compound & space group & system & method & remark & result \\
\hline
trigonal MnGdRbI6 & #149 & - & ML-HSE06 & - & estimated minimum direct band gap 3.67 eV \\
WGe2(101) [I4/mmm] on top of trigonal HfS2(0001) & - & - & ML-r2SCAN+rVV10 with HSE06 band edges & this method failed a lab check & p-SBH 1.53 eV \\
Sr3BN2I3 & R32 & - & ML-r2SCAN+rVV10 shifted to the HSE06 gap & - & direct absorption edge (α = 1 μm⁻¹) 4.78 eV \\
rhombohedral MgNaK3Cl6 & #167 & at 300 K & ML-r2SCAN+U+rVV10 & - & Λ_median of heat-carrying phonons 8.8 nm \\
monoclinic CeLiCsS3 & #8 & - & ML-r2SCAN+rVV10 & - & energy difference from the first conduction band to the next with the same spin 0.00 eV \\
cubic OAg6Al2 & #202 & - & ML-r2SCAN & - & unscreened Drude plasma frequency ħω_p 4.20 eV \\
tetragonal CuSr2IO6 & #87 & - & ML-r2SCAN & - & absolute DOS spin polarization at EF 5.9 % \\
Y12Sb10Te3Pt5Se3 & P21/m & - & ML-LDA & - & DOS at EF 0.221 per eV per atom \\
rhombohedral In2BaP2O7 & #155 & - & ML-r2SCAN & - & pressure derivative of the band gap 8 meV/GPa \\
orthorhombic SmCuC2N4 & #60 & at 300 K & ML-r2SCAN & - & lattice thermal conductivity κL for 100 nm grains 1.54 W m-1 K-1 \\
V2GeSiAs2 & P21/m & - & ML-r2SCAN & - & imaginary part of the dielectric constant due to interband transitions at 0.5 eV 25.5 \\
monoclinic Pb2CuIn4Ca3O14 & #8 & - & ML-r2SCAN & - & estimated V(∂Eg^dir/∂V) -1.13 eV \\